bismuth antimonate (No. 2), (010) facet
functional: an ML model of the study of adsorption in HSE06+D4 (starting from r²SCAN's structures)
adsorption energy of H2O by HSE06+D4: -0.83 eV

Pd6ZnAs2 (C2/m), (11-2) surface
functional: an ML model of the study of adsorption in HSE06 (starting from r²SCAN's structures)
adsorption energy of H by HSE06: -0.42 eV

TaPt (No. 123), (101) facet
functional: ML-RPBE
adsorption energy of O by RPBE: -1.86 eV

Ba8AsN2 (No. 12), (001) facet
functional: ML-RPBE
adsorption energy of H by RPBE: -0.60 eV

Cu5Rh2 (No. 15), (100) facet
functional: ML-RPBE
adsorption energy of H by RPBE: -0.29 eV

orthorhombic perovskite gadolinium orthogallate, (121) facet
functional: ML-RPBE
adsorption energy of H by RPBE: 0.21 eV

ThCo2Sn2 (No. 129), (112) facet
functional: ML-RPBE
adsorption energy of OH by RPBE: -1.15 eV

CuIn2S4 (Fd-3m), (100) surface
functional: ML-BEEF-vdW, on RPBE's structures
adsorption energy of O by BEEF-vdW: 1.72 eV